Estimated by a model fitted to DFT

With ML-r2SCAN+rVV10, we obtain for an Ir$_{3}$Si(001)/Ta$_{3}$AlC$_{2}$(0001) stack an ideal work of separation (W$_{sep}$) of 6.77 J/m2.
With ML-r2SCAN+rVV10, we obtain for a VRh$_{3}$(100)/magnesium(0001) stack an ideal work of separation (W$_{sep}$) of 3.52 J/m2.
With ML-r2SCAN+rVV10, we obtain for Pm-3m TbZn(100) on I41md NbP(001) an ideal work of separation (W$_{sep}$) of 3.55 J/m2.
With ML-r2SCAN+rVV10, we obtain for a discandium carbide (0001)/cesium peroxide (010) stack (remark: this method failed a lab check: work of separation) an ideal work of separation (W$_{sep}$) of 3.94 J/m2.
With ML-r2SCAN+rVV10, we obtain for P-4m2 InGaSb2(001) [zincblende (100)] on I4/mmm Sr3Ti2O7(001) an ideal work of separation (W$_{sep}$) of 0.77 J/m2.
Calculations on an iron monoboride (110)/δ-NbN(100) stack with ML-r2SCAN+rVV10 yield an ideal work of separation (W$_{sep}$) of 2.44 J/m2.
With ML-r2SCAN+rVV10, we obtain for a cobalt disilicide (110)/Ba$_{4}$Sb$_{2}$O(101) stack (remark: this method failed a lab check: work of separation) an ideal work of separation (W$_{sep}$) of 1.31 J/m2.
Calculations on a ZrIr$_{3}$(111)/SrZn$_{2}$As$_{2}$(0001) stack with ML-r2SCAN+rVV10 (remark: this method failed a lab check: work of separation) yield an ideal work of separation (W$_{sep}$) of 2.34 J/m2.
Calculations on a Nb$_{3}$S$_{4}$(11-20)/InGaN$_{2}$(010) [wurtzite (10-10)] stack with ML-r2SCAN+rVV10 (remark: this method failed a lab check: work of separation) yield an ideal work of separation (W$_{sep}$) of 1.43 J/m2.
With ML-r2SCAN+rVV10, we obtain for Im-3m Nb(110) on P63/mmc Ru(10-11) an ideal work of separation (W$_{sep}$) of 5.73 J/m2.
Calculations on CuPd(110) on La2SiO5(100) (X1 oxyorthosilicate structure) with ML-r2SCAN+rVV10 (remark: this method failed a lab check: a work of adhesion's change between two substrates) yield a separation work of 1.1 J/m2.
With ML-r2SCAN+rVV10, we obtain for a neodymium monosulfide (100)/cesium hexachlorostannate (110) stack (remark: this method failed a lab check: work of separation) an ideal work of separation (W$_{sep}$) of 0.77 J/m2.